Estimated by a model fitted to DFT

- beta-gallium(III) oxide, defect pair of P at the O position and Cl at the O position: ML-predicted HSE binding energy E$_b$ for (Cl$_{\mathrm{O}}$–P$_{\mathrm{O}}$)$^{0}$ formed from Cl$_{\mathrm{O}}^{+}$ + P$_{\mathrm{O}}^{-}$ (positive means attraction) 0.5 eV
- gallium nitride, defect pair of Nb at the Ga position and Be at the Ga position: ML-predicted HSE (remark: shallow levels aren't counted) trap level E$_t$ − E$_v$ (0/+) 2.56 eV
- hafnon (hafnium silicate), defect pair of Ta at the Hf position and N at the O position: ML-predicted HSE (remark: shallow levels aren't counted) trap depth E$_c$ − E$_t$ (2+/3+) 6.62 eV
- α-quartz germania (space group P3$_1$21), defect pair of Zn at the Ge position and S at the O position: ML-predicted HSE (remark: shallow levels aren't counted) trap level E$_t$ − E$_v$ (2-/-) 3.63 eV
- silicon carbide (space group P6$_3$mc), interstitial Re (Re$_{\mathrm{i}}$) diffusion, 4H, net charge 0: ML-estimated r²SCAN migration barrier 2.13 eV
- monoclinic hafnia (space group P2$_1$/c), defect pair of Cu at an interstitial site and Ti at the Hf position: ML-HSE (remark: shallow levels aren't counted) trap level E$_t$ − E$_v$ (+/2+) 2.39 eV
- zinc-blende boron arsenide, defect pair of N at the As position and C at the B position: ML-estimated HSE binding energy E$_b$ for E$_F$ at the VBM (positive means attraction) 0.26 eV
- ordered Hf$_{0.5}$Zr$_{0.5}$O$_2$ (space group Pc), defect pair of La at the Hf position and Ag at the Zr position, long-range-ordered alloy: ML-HSE (remark: shallow levels aren't counted) trap level E$_t$ − E$_v$ (2-/-) 1.21 eV
- silicon, interstitial Fe (Fe$_{\mathrm{i}}$) diffusion, doubly positive: surrogate r²SCAN migration barrier 0.77 eV
- bixbyite In2O3 (space group Ia-3), As on In's site next to As on O's site: estimated HSE binding energy E$_b$ for (As$_{\mathrm{In}}$–As$_{\mathrm{O}}$)$^{+}$ formed from As$_{\mathrm{In}}^{2+}$ + As$_{\mathrm{O}}^{-}$ (positive means attraction) 2.08 eV
- α-aluminum oxide (space group R-3c), defect pair of N at an interstitial site and Fe at the Al position: surrogate HSE binding energy E$_b$ for E$_F$ at midgap (positive means attraction) 0.83 eV
- α-quartz SiO2 (space group P3221), Be on Si's site next to interstitial O: estimated HSE (remark: shallow levels aren't counted) trap level E$_t$ − E$_v$ (0/+) 1.15 eV
- gallium arsenide, interstitial Si (Si$_{\mathrm{i}}$) diffusion, singly positive: ML-r²SCAN migration barrier 0.89 eV
- h-BN (space group P63/mmc), B on N's site next to Hf on B's site: ML-predicted HSE binding energy E$_b$ for neutral pair from neutral constituents (positive means attraction) 2.77 eV
- diamond (carbon), defect pair of substitutional Si and substitutional Sb: ML-predicted HSE (remark: shallow levels aren't counted) trap level E$_t$ − E$_v$ (-/+) 5.03 eV
- gallium antimonide, defect pair of a Ga monovacancy and P at the Ga position: estimated HSE binding energy E$_b$ for (P$_{\mathrm{Ga}}$–V$_{\mathrm{Ga}}$)$^{0}$ formed from P$_{\mathrm{Ga}}^{2+}$ + V$_{\mathrm{Ga}}^{2-}$ (positive means attraction) 1.04 eV
- cubic calcium fluoride, defect pair of Hf at the Ca position and Ba at the Ca position: ML-predicted HSE binding energy E$_b$ for (Ba$_{\mathrm{Ca}}$–Hf$_{\mathrm{Ca}}$)$^{2+}$ formed from Ba$_{\mathrm{Ca}}^{0}$ + Hf$_{\mathrm{Ca}}^{2+}$ (positive means attraction) 0.2 eV
- aluminum nitride, defect pair of Sn at the Al position and As at the N position: ML-estimated HSE binding energy E$_b$ for E$_F$ at the VBM (positive means attraction) -1.23 eV
- cubic Sc2O3 (space group Ia-3), F on O's site next to P on O's site: estimated HSE binding energy E$_b$ for (F$_{\mathrm{O}}$–P$_{\mathrm{O}}$)$^{4+}$ formed from F$_{\mathrm{O}}^{+}$ + P$_{\mathrm{O}}^{3+}$ (positive means attraction) -0.36 eV
- zinc telluride, interstitial Pd (Pd$_{\mathrm{i}}$) diffusion, net charge 0: estimated r²SCAN migration barrier 0.42 eV
- yttria (space group Ia-3), migration of the As$_{\mathrm{O}}$–V$_{\mathrm{O}}$ pair, bixbyite, triply positive: ML-predicted HSE migration barrier 1.97 eV
- rutile SnO2 (space group P42/mnm), Ag on Sn's site next to C on O's site: ML-predicted HSE (remark: shallow levels aren't counted) trap level E$_t$ − E$_v$ (+/2+) 2.08 eV
- zinc-blende Si$_{0.5}$Ge$_{0.5}$ (space group F-43m), defect pair of La at the Ge position and Ag at the Si position, long-range-ordered alloy: ML-HSE binding energy E$_b$ for neutral pair from neutral constituents (positive means attraction) 1.22 eV
- CuAu-I ordered In$_{0.5}$Ga$_{0.5}$As (space group P-4m2), defect pair of W at the In position and F at the As position, long-range-ordered alloy: ML-estimated HSE (remark: shallow levels aren't counted) trap level E$_t$ − E$_v$ (+/2+) 0.27 eV